According to ML-r2SCAN meta-GGA, the BP(110)/NbN interface has an interfacial energy γ of 1.12 J m⁻².
According to ML-r2SCAN meta-GGA, the β-Ga<sub>2</sub>O<sub>3</sub>(010)/NbIr interface has an interfacial energy γ of 0.85 J m⁻².
According to ML-r2SCAN meta-GGA, the GaN(10-10)/Hf<sub>3</sub>Rh<sub>5</sub> interface has an interfacial energy γ of 1.12 J m⁻².
According to ML-r2SCAN meta-GGA, the diamond(100)/MgGa<sub>2</sub> interface has an interfacial energy γ of 3.94 J m⁻².
According to ML-r2SCAN meta-GGA, NbNi3 on Ga2AsP(001) has an interfacial energy γ of 0.82 J m⁻².
At the ML-r2SCAN meta-GGA level, the InP(100)/LaOs<sub>2</sub> interface shows an interfacial energy γ of -1.37 J m⁻².
According to ML-r2SCAN meta-GGA, the 3C-SiC(100)/RhPb<sub>2</sub> interface has an interfacial energy γ of 1.29 J m⁻².
According to ML-r2SCAN meta-GGA, the InAs(100)/VRh interface has an interfacial energy γ of 0.52 J m⁻².
At the ML-r2SCAN meta-GGA level, the GaAs(110)/Pd<sub>5</sub>B<sub>2</sub> interface shows an interfacial energy γ of 0.56 J m⁻².
According to ML-r2SCAN meta-GGA, the α-Ga<sub>2</sub>O<sub>3</sub>(0001)/V<sub>3</sub>Sb interface has an interfacial energy γ of -0.59 J m⁻².
At the ML-r2SCAN meta-GGA level, the InGaP<sub>2</sub>(110)/Fe<sub>3</sub>Si interface shows an interfacial energy γ of 1.88 J m⁻².
At the ML-r2SCAN meta-GGA level, ScP on O-terminated diamond(001) shows an interfacial energy γ of -3.79 J m⁻².
At the ML-r2SCAN meta-GGA level, the AlGaAs<sub>2</sub>(110)/VPt<sub>3</sub> interface shows an interfacial energy γ of 0.32 J m⁻².
According to ML-r2SCAN meta-GGA, the F-terminated diamond(111)/Lu<sub>3</sub>Si<sub>5</sub> interface has an interfacial energy γ of -5.11 J m⁻².
At the ML-r2SCAN meta-GGA level, TiTe on Si(110) shows an interfacial energy γ of 0.73 J m⁻².
According to ML-r2SCAN meta-GGA, the GaP(100)/Mg interface has an interfacial energy γ of -0.03 J m⁻².